Estimates, from a fitted model

The ML-estimated C13 of P0.4Sb0.6 is generally given as 16.7 GPa.